Within ML-DFT-r2SCAN, triclinic Hf6 In1 Ir4 Lu2 Zn3 (P1, no. 1) is found to have a lowest unscreened intraband plasma energy over electric-field directions of 2.00 eV.